Throughout this document, values are a machine-learned model's estimates of what the named functional would produce, not calculations or measurements. Some random noise has been added.

For a system consisting of PtCoO2(11-20) covered first with Mn at a coverage of 3/4 ML and then with Tl(0001) (remark: this method has passed no lab check, and failed one on pairs that react), the ML-estimated r2SCAN+rVV10 work of separation after relaxation is 2.1 J/m2.
Applied to Re(0001)/MgWO4(-111) with an amount of Mg equivalent to 0.42 ML between film and substrate (remark: not checked against measurements), ML-estimated r2SCAN meta-GGA gives the work of separation (relaxed separated slabs minus the joined interface, per unit area, with the impurity on its preferred side) as 1.12 J/m2.
The value we adopt for the ML-estimated r2SCAN meta-GGA relaxed interfacial work of separation of the Bi(0001)/V-terminated VB2(0001) junction incorporating an amount of O equivalent to 1.86 ML (remark: not checked against measurements) is 0.2 J/m2.
The work of separation after relaxation that ML-estimated r2SCAN meta-GGA assigns to the CuZn(110)/ZrN(001) interface with N at an areal density of 8.5 nm^-2 (remark: not checked against measurements) is about 1.7 J/m2.
Estimated relaxed work of adhesion for the interface between Ni(001) and Mg-terminated KMgF3(001) containing 6.4e14 atoms/cm² of Ti (remark: this method failed a lab check: a work of adhesion's change between two substrates) (ML-estimated r2SCAN+rVV10): 1.2 J/m2.
